| formula | space group | case | theory | remark | result |
|---|---|---|---|---|---|
| Cu3O6Y | P-3m1 | temp. 300 K | ML-r2SCAN | - | isotopically pure lattice thermal conductivity 12 W m-1 K-1 |
| BiLiS2 | Pnma | - | ML-r2SCAN | - | static ε_r 28 |
| amorphous Al47Sc39Mg8Na6 oxide | - | - | ML-r2SCAN+rVV10 | a learned potential made the glass | modulus of elasticity 129 GPa |
| film of VPt3 on Cd2SeTe(001) | - | - | ML-r2SCAN with HSE06 band edges | this method failed a lab check | φ_Bn 0.2 eV |
| AuY3 | Pnma | (001) face | ML-r2SCAN | - | γ_surf 1.1 J/m2 |
| Bi dissolved in Cu at 650 K | - | - | ML-r2SCAN | - | Gibbs energy of GB segregation -1.0 eV |
| Zn2As2O7 | C2/c | C on As's site | ML-DD-RSH-CAM | further charges may be stable | (0/-1) acceptor level above the valence band 3.0 eV |
| SrSO4 | Pnma | F on O's site, in the growth that favours it most | ML-r2SCAN with HSE06 band edges | further charges may be stable | formation energy with the Fermi level at midgap 1.0 eV |